Approximate values from a learned model for known or invented materials

compound & space group & theory & result \\
\hline
NiLu5O12 & P1 & ML-r²SCAN+U & energy separation to the next valence band of the same spin 0.092 eV \\
Ba3Cu4Ti2 & C2/m & ML-r²SCAN & λ × ρ0 33.8 ×10⁻¹⁶ Ω m² \\
(O2)Sb(Sr2)F6 & P-1 & ML-HSE & predicted minimum vertical gap between the valence and conduction bands 4.52 eV \\
La2CuGa3 & P-6m2 & ML-r²SCAN & lowest Drude plasma frequency 2.46 eV \\